Crystal; Theory; Shortest interfacial contact distance [Å]
film of Cmce Ga(111) on Cmcm BaPdS2(110); ML-r2SCAN+rVV10; 2.3
film of Cmcm NaAlF4(010) on P63/mmc Ru(0001); ML-r2SCAN+rVV10; 2.8
film of F-43m ZnS(110) on Pnma IrGe(001); ML-r2SCAN+rVV10; 2.3
film of Fm-3m Au(111) on Fm-3m Co2FeGa(111); ML-r2SCAN+rVV10; 2.5